Estimated by a model fitted to DFT

corundum (aluminium oxide), silver substitutional on aluminum neighboring hydrogen in an interstitial position by ML-estimated HSE06 hybrid DFT (remark: shallow levels aren't counted) => (+1/0) CTL above the VBM 0.88 eV
4H-carborundum, magnesium substitutional on silicon neighboring fluorine in an interstitial position by surrogate HSE06 hybrid DFT (remark: shallow levels aren't counted) => (−1/−3) CTL above the VBM 2.28 eV